Inset: Sr2La0.2Y0.8NbO6; ML-estimated band gap energy = 4.64 eV. Inset: CsBeAsS4; ML-estimated band gap energy = 2.76 eV. Inset: Li2Ge2Se5; ML-estimated band gap energy = 2.65 eV. Inset: Cu7Pb3Cl7; ML-estimated band gap energy = 2.13 eV. Inset: NdSrAgS3; ML-estimated band gap energy = 2.58 eV. Inset: Ba3V2(MoO4)4; ML-estimated band gap energy = 1.41 eV. Inset: P2Fe3S8; ML-estimated band gap energy = 1.22 eV. Inset: K3As5Te6; ML-estimated band gap energy = 1.58 eV. Inset: Sr1.75Ba5.25Co6O18; ML-estimated band gap energy = 0.96 eV. Inset: RbInSn2Se6; ML-estimated band gap energy = 1.97 eV. Inset: Cs2PdBr4; ML-estimated band gap energy = 1.99 eV. Inset: BaNiBr4; ML-estimated band gap energy = 3.27 eV.